Estimates, from a fitted model

# ML-estimated high-frequency dielectric constant; ML-estimated Vickers hardness H_V [HV]; ML-estimated bandgap [eV]; ML-estimated characteristic Debye temperature [K]
Al$_{0.576}$Fe$_{0.064}$In$_{0.13}$Ga$_{0.23}$N | 4.70 1412 3.23 670
Eu2SiSe4 | 6.0 212 1.93 200
PdCl$_4$ | 5.2 124 1.42 170
Ga$_2$Pd$_{0.94}$Pt$_{0.06}$Cl$_8$ | 3.11 129 2.65 160
AsSbTeS2 | 17.6 91 1.05 190
LiMnF$_3$ | 2.04 188 7.22 470
BaRb2SnS4 | 4.06 131 3.30 180
TeSn$_{0.66}$Pb$_{0.34}$ | 43.1 43.2 0.09 190
CaCu$_3$Sn$_4$S$_{12}$ | 8.4 301 1.01 300
R-3m Sr2Mg2Fe12O22 | 4.94 811 1.93 510
Sr$_2$Mg(BrO)$_2$ | 3.37 258 5.23 300
KGe$_3$Br$_{13}$ | 3.51 73 3.45 120
Tm$_2$CuPb$_3$S$_7$ | 8.2 188 1.51 210
Tl$_2$ZnSnSe$_4$ | 8.7 125 1.25 160
Na$_4$Ti$_3$Te$_9$ | 10.7 120 0.31 160